# Estimates from a network trained on simulations for materials that may not exist (not first-principles results)

When rhombohedral InMgSN (space group R3m) is calculated with ML-HSE06 with spin-orbit coupling where it matters, averaged at 300 K, over all directions, the ⟨m_h*⟩ (HSE06) is 0.94 m₀.
When cubic Mg₃Lu(111) surface (space group Pm-3m) is calculated with ML-RPBE, the RPBE adsorption energy of OH is -1.98 eV.
We ran an ML model of a learned potential on amorphous As42Ta36Sr22 oxynitride with 32% N and found that its mass density (ρ) is 5.70 g/cc.
We ran ML-r2SCAN with HSE06 band edges on a Nb-on-Te substitution in hexagonal BaGeTeO₆ (space group P-6c2) (remark: further charges may be stable) and found that its ε(0/1-) − E_v is 1.75 eV.
When the cubic KBr(100)/orthorhombic CsO(013) heterojunction, coincidence cell 2 is calculated with ML-r2SCAN+rVV10 with HSE06 band edges, the valence band offset E_v(film) − E_v(substrate) is -3.94 eV.
We ran ML-r2SCAN meta-GGA on layered double perovskite SnCuLa₂O₆ and found that its electron effective mass is 2.26 m₀.
When N on Ge's site in Dy3AgGeSe7 (space group P63) is calculated with ML-HSE06 hybrid DFT (remark: further charges may be stable; 4f levels left out), the ε(1+/0) − E_v is 0.93 eV.
We ran ML-r2SCAN with hybrid band edges on the a-Nb₀.₉Hf₀.₁O₂.₄₅/SiGe heterojunction (remark: a learned potential made the glass; this method failed a lab check) and found that its conduction band offset E_c(insulator) − E_c(semiconductor) is 0.49 eV.
We ran ML-r2SCAN meta-GGA on the (11-20) surface of Sc2Zn16Ca (space group R3m) and found that its specific surface energy is 1.23 J/m2.
We ran ML-r2SCAN+rVV10 on P-4m2 AlInAs2(001) [zincblende (100)] on Pm-3m CsCl(110) (remark: this method failed a lab check) and found that its ideal work of separation is 0.40 J/m2.
When cubic Pd₇PmAs₂ (space group Fm-3m) is calculated with ML-r2SCAN meta-GGA, the intraband plasma frequency is 3.73 eV.
We ran ML-r2SCAN meta-GGA on orthorhombic Cd₃LuBa₆Br₂₁ (space group Fdd2) and found that its B_0 is 22.2 GPa.
We ran ML-r2SCAN with HSE06 band edges on PdGa5 on Si(111) (remark: this method failed a lab check) and found that its n-type barrier height is 0.72 eV.
We ran ML-r2SCAN meta-GGA on cubic Ru₆Mo₂B (space group Fm-3m) and found that its predicted electronic band gap is 0.00 eV.
When tetragonal FeTi₂B₂(101) surface (space group P4/mbm) is calculated with ML-r2SCAN+rVV10, the specific surface energy is 3.53 J/m2.
When amorphous hafnium silicon aluminum oxynitride (Si/(Hf+Si+Al) = 0.12, Al/(Hf+Si+Al) = 0.07, N/(N+O) = 0.41) is calculated with ML-r2SCAN+rVV10 (remark: a learned potential made the glass), the per-atom formation energy is -2.75 eV/atom.
We ran ML-r2SCAN meta-GGA on rhombohedral RuCoAl₃(10-11) surface (space group R-3m) and found that its workfunction is 4.24 eV.
When hexagonal Ni₃N(10-11)/cubic PbS(100) is calculated with ML-r2SCAN+rVV10 (remark: this method failed a lab check), the ideal work of separation is 2.22 J/m2.
We ran ML-r2SCAN meta-GGA on Ca in Pt at 550 K and found that its ΔG_seg at grain boundaries is -0.84 eV.
We ran ML-HSE06 hybrid DFT on monoclinic BeSc₂Sr₄F₁₆ (space group P2₁/c) and found that its ε_∞ is 2.18.
When the tetragonal AlGaAs₂(001) [zincblende (100)]/cubic BaSnO₃(100) heterojunction is calculated with ML-r2SCAN+rVV10 with HSE06 band edges, the valence band offset E_v(film) − E_v(substrate) is 2.11 eV.
When the In–Ni antisite pair in orthorhombic In₄NiCa (space group Cmcm) (charge: 0) is calculated with ML-r2SCAN meta-GGA, the formation energy of a close antisite pair is 1.53 eV.
When amorphous Al₀.₃₇Sc₀.₃₅Si₀.₂₈O₁.₆₄ is calculated with ML-r2SCAN meta-GGA (remark: a learned potential made the glass), the ΔE_form is -3.26 eV/atom.
When Ir-doped Ti at 400 K is calculated with ML-r2SCAN meta-GGA, the ΔG_seg at grain boundaries is -0.54 eV.